Estimated by a model fitted to DFT

film of Pm-3m MgAu(110) on P63mc AlN(10-10) by estimated r2SCAN+rVV10 (remark: this method failed a lab check: work of separation) → work of separation 1.62 J/m²
film of Pnma SrNbO3(010) on Pm-3m PrMg(100) by estimated r2SCAN+rVV10 → work of separation 2.88 J/m²
film of Fm-3m Cs2GeF6(110) on P63/mmc SrCuAs(10-10) by estimated r2SCAN+rVV10 → work of separation 0.52 J/m²
film of R-3m MgAl2Se4(0001) on P21/c La2SiO5(100) by estimated r2SCAN+rVV10 → work of separation 0.33 J/m²
film of R-3c LaCuO3(11-20) on Fd-3m HfMo2(110) by estimated r2SCAN+rVV10 → work of separation 6.46 J/m²
I41/amd Mo2N(001) on P4/nmm BiOBr(001) by estimated r2SCAN+rVV10 (remark: this method failed a lab check: work of separation) → work of separation 0.76 J/m²
film of R-3m As(0001) on P21/c La2SiO5(010) by estimated r2SCAN+rVV10 (remark: this method failed a lab check: work of separation) → work of separation 0.38 J/m²
Fd-3m LuIr2(110) on Pm-3m PrHg(110) by estimated r2SCAN+rVV10 → work of separation 3.45 J/m²
Pm-3m TmTl(100) on P-3m1 Ho2O2Se(01-11) by estimated r2SCAN+rVV10 (remark: this method failed a lab check: work of separation) → work of separation 2.37 J/m²
film of Fm-3m HfN(100) on Pnnm Zr2Se(010) by estimated r2SCAN+rVV10 → work of separation 2.1 J/m²
film of I41md TaP(103) on Fm-3m NiSi2(110) by estimated r2SCAN+rVV10 → work of separation 1.77 J/m²
film of Fm-3m Au(110) on I4/mmm KrF2(101) by estimated r2SCAN+rVV10 (remark: this method failed a lab check: work of separation) → work of separation 1.51 J/m²